Machine-learning estimates, not calculations

| crystal | symmetry | case | functional | result |
|---|---|---|---|---|
| sapphire (Al2O3) | - | fluorine–titanium defect pair (F_i–Ti_Al) | surrogate HSE06 hybrid DFT | E_bind for neutral pair from neutral constituents (energy cost of separating the pair) 3.3 eV |
| c-In2O3 | - | zirconium–barium defect pair (Zr_In–Ba_In) | surrogate HSE06 hybrid DFT | E_bind for Ba_In^{0} + Zr_In^{+} -> (Ba_In–Zr_In)^{+} (energy cost of separating the pair) 0.29 eV |
| diamond cubic Si | Fd-3m | C on Si's site next to interstitial vanadium (V, which isn't a vacancy) | ML-predicted HSE06 hybrid DFT | E_bind for E_F at the CBM (energy cost of separating the pair) 0.26 eV |
| α-quartz O2Si | - | lithium–sodium defect pair (Li_i–Na_Si) | estimated HSE06 hybrid DFT | E_bind for Na_Si^{0} + Li_i^{+} -> (Na_Si–Li_i)^{+} (energy cost of separating the pair) 1.31 eV |
| diamond (C) | - | beryllium–gallium defect pair (Be_i–Ga_C) | estimated HSE06 hybrid DFT | E_bind for Ga_C^{0} + Be_i^{+} -> (Ga_C–Be_i)^{+} (energy cost of separating the pair) 1.4 eV |
| β-Ga2O3 | C2/m | N on O's site next to interstitial F | surrogate HSE06 hybrid DFT | E_bind for neutral pair from neutral constituents (energy cost of separating the pair) 1.33 eV |
| 2H-MoS2 | - | zinc–boron defect pair (Zn_Mo–B_Mo) | ML-HSE06 hybrid DFT | E_bind for B_Mo^{-} + Zn_Mo^{-} -> (B_Mo–Zn_Mo)^{2-} (energy cost of separating the pair) 0.43 eV |
| β-Si3N4 | P63/m | Ca on Si's site next to La on Si's site | ML-predicted HSE06 hybrid DFT | E_bind for Ca_Si^{-} + La_Si^{0} -> (Ca_Si–La_Si)^{-} (energy cost of separating the pair) 1 eV |
| hexagonal La2O3 | - | fluorine–carbon defect pair (F_i–C_i) | ML-estimated HSE06 hybrid DFT | E_bind for C_i^{4+} + F_i^{-} -> (C_i–F_i)^{3+} (energy cost of separating the pair) 1.03 eV |
| HfZrO4 | Pc | Fe on Zr's site next to Y on Hf's site, an ordered alloy | estimated HSE06 hybrid DFT | E_bind for Fe_Zr^{2-} + Y_Hf^{-} -> (Fe_Zr–Y_Hf)^{3-} (energy cost of separating the pair) -0.19 eV |
| wurtzite OZn | P63mc | cobalt–tin defect pair (Co_i–Sn_Zn) | ML-estimated HSE06 hybrid DFT | E_bind for Sn_Zn^{2+} + Co_i^{2+} -> (Sn_Zn–Co_i)^{4+} (energy cost of separating the pair) -1.84 eV |
| wurtzite GaN | P63mc | Al on Ga's site next to interstitial Na | ML-estimated HSE06 hybrid DFT | E_bind for E_F at the CBM (energy cost of separating the pair) 0 eV |
| 2H-Se2W | - | potassium–cadmium defect pair (K_i–Cd_W) | surrogate HSE06 hybrid DFT | E_bind for Cd_W^{2-} + K_i^{+} -> (Cd_W–K_i)^{-} (energy cost of separating the pair) 0.92 eV |
| zinc-blende GeSi | - | nickel–carbon defect pair (Ni_i–C_Ge), an ordered alloy | ML-predicted HSE06 hybrid DFT | E_bind for E_F at the CBM (energy cost of separating the pair) 0.21 eV |
| 3C-CSi | F-43m | vacancy–lithium defect pair (V_C–Li_Si) | ML-estimated HSE06 hybrid DFT | E_bind for E_F at the CBM (energy cost of separating the pair) 3.17 eV |
| monoclinic O2Zr | P21/c | sodium–chlorine defect pair (Na_Zr–Cl_O) | ML-estimated HSE06 hybrid DFT | E_bind for neutral pair from neutral constituents (energy cost of separating the pair) 6.13 eV |